Surrogate-model predictions

Crystal & Symmetry & System & Functional & Migration barrier [eV] \\
\hline
tetragonal SrTiO$_{3}$ & - & vacancy-assisted diffusion of substitutional Cl on O sites, q=+1 & surrogate r²SCAN & 2.07 \\
θ-Al$_{2}$O$_{3}$ & - & interstitial Mo diffusion, q=0 & surrogate r²SCAN & 0.52 \\
LiTaO3 & R3c & Au migration by the interstitial mechanism, rhombohedral, charge +1 & ML-estimated r²SCAN & 0.88 \\
cuprite Cu$_{2}$O & - & interstitial As diffusion, q=+3 & ML-predicted HSE06 & 0.96 \\
β-Ga$_{2}$O$_{3}$ & - & vacancy-assisted diffusion of substitutional P on Ga sites, q=-3 & ML-r²SCAN & 3.25 \\
Pt & Fm-3m & Se migration by the vacancy mechanism, fcc, on Pt's site, paired with a vacancy of Pt & ML-estimated r²SCAN & 0.96 \\
Y3Al5O12 & Ia-3d & Sn migration by the interstitial mechanism, garnet, charge 0 & surrogate r²SCAN & 0.66 \\
zincblende GaSb & - & vacancy-assisted diffusion of substitutional Sc on Ga sites, q=-1 & estimated r²SCAN & 1.78 \\